Learned estimates of DFT results for materials that may not exist (not simulated directly).

tetragonal ScTiGe in I4/mmm / ML-DFT-r2SCAN / electrical resistivity at 300 K: 60 micro-ohm cm
Ba4IrGa12 in Im-3m, (110) surface / ML-DFT-r2SCAN / surface energy per unit area: 0.54 J/m^2
tetragonal ZnSiAs₂(110)/ZrSiTe₄(110) [I4₁/amd] heterojunction / ML-r²SCAN+rVV10 with HSE06 band edges / valence band offset (film relative to the substrate): -0.01 eV
Ba3HgSn2O6 in P1 / ML-r²SCAN+U / predicted band gap: 1.65 eV
orthorhombic LaSc₂N₃ in Cmc2₁ / ML-DFT-PBEsol / predicted band gap: 1.10 eV
rhombohedral YGaF₆ in R3̄ / ML-DFT-r2SCAN / heat of formation: -3.59 eV per atom
cubic Li₂FeGa in F4̄3m, neutral Li vacancy, in the lithium-rich limit / ML-DFT-r2SCAN / formation energy: 0.46 eV
ScRh on diamond(001) / ML-DFT-r2SCAN / γ_int: 3.46 J/m^2
amorphous aluminum hafnium lutetium oxynitride (Al₀.₅Hf₀.₃₄Lu₀.₁₆O₀.₆₆₈N₀.₆₆₈) / ML-DFT-r2SCAN (remark: a learned potential made the glass) / static relative permittivity ε_r: 15.7
tetragonal TaZnSi in I4/m, (100) facet / an ML model of the study of adsorption in HSE06+D4 (starting from r²SCAN's structures) / HSE06-D4 adsorption energy of CO: -1.65 eV
orthorhombic Cu₂MgSiS₄ in Pmn2₁ / ML-DFT-r2SCAN / CBM effective mass: 0.31 m_e
Hf₃Zr on an a-Al₂O₃ substrate / ML-DFT-r2SCAN (remark: a learned potential made the glass; this method failed a lab check) / effective work function (EWF): 3.67 eV
rhombohedral Y₂BNpTe₆ in R3 / ML-DFT-r2SCAN / CBM effective mass: 1.67 m_e
triclinic ZnScGaO₄ in P1̄, (102̄) facet / ML-r²SCAN+rVV10 / ionization potential: 6.39 eV
orthorhombic YTa₃Zr₂N₆ in Pnma / ML-DFT-r2SCAN / modulus of rigidity (G): 180 GPa
monoclinic XeF₄(102̄)/rhombohedral Al₂O₃(0001) heterojunction / ML-r²SCAN+rVV10 with HSE06 band edges / valence band offset (film relative to the substrate): -1.23 eV